| Formula | Functional | Remark | Young's modulus [GPa] |
|---|---|---|---|
| Ga$_{2}$O$_{3}$/Al$_{2}$O$_{3}$/K$_{2}$O-doped SnO$_{2}$ glass (8.9 mol% Ga$_{2}$O$_{3}$, 7.7 mol% Al$_{2}$O$_{3}$ and 2.4 mol% K$_{2}$O) | ML-r²SCAN+rVV10 | a learned potential made the glass | 128 |
| amorphous C46B25P18Si11 at 3.049 g/cm³ | ML-r²SCAN+rVV10 | a learned potential made the glass | 386 |
| glassy Ni$_{67}$P$_{27}$Co$_{6}$ | ML-r2SCAN | a learned potential made the glass; the modulus is about 15% above a fully relaxed glass's | 125 |
| amorphous As28Te42S18Se12 | ML-r²SCAN+rVV10 | a learned potential made the glass | 17.4 |
| amorphous Ni63Sn20Si17 oxide | ML-r²SCAN+rVV10 | a learned potential made the glass | 104 |
| ZnO-In$_{2}$O$_{3}$-TiO$_{2}$ glass (27.2 mol% TiO$_{2}$ and 23.5 mol% In$_{2}$O$_{3}$, balance ZnO) | ML-r²SCAN+rVV10 | a learned potential made the glass | 104 |
| SiO$_{2}$-Al$_{2}$O$_{3}$-Nb$_{2}$O$_{5}$-ZnO glass (19.2 mol% Al$_{2}$O$_{3}$, 14.6 mol% ZnO and 13.2 mol% Nb$_{2}$O$_{5}$, balance SiO$_{2}$) | ML-r²SCAN+rVV10 | a learned potential made the glass | 77 |
| amorphous B54Y46 oxide | ML-r²SCAN+rVV10 | a learned potential made the glass | 89 |